compound & theory & remark & electron barrier from the first layer into the second [eV] \\
\hline
interface of strontium stannate with lanthanum scandate grown on SrHfO₃(001) & an ML model of a dielectric-dependent hybrid with spin–orbit coupling & this method failed a lab check & 2.6 \\